Estimates for ideal, clean interfaces

cubic Na (100) on top of orthorhombic Ru₅Si₃ (010)
functional: surrogate r2SCAN+rVV10
ideal work of separation: 1.6 J m-2

W-terminated W₂B (001) (CuAl2 type) with a Zr (0001) overlayer
functional: surrogate r2SCAN+rVV10
remark: this method has passed no lab check, and failed one on pairs that react
ideal work of separation: 5 J m-2

Pnnm NiSb2(010) on I4/m Nb21S8(110)
functional: surrogate r2SCAN+rVV10
ideal work of separation: 2.9 J m-2

cubic ScPtSb (110) on top of tetragonal MgGeP₂ (110)
functional: surrogate r2SCAN+rVV10
ideal work of separation: 1.5 J m-2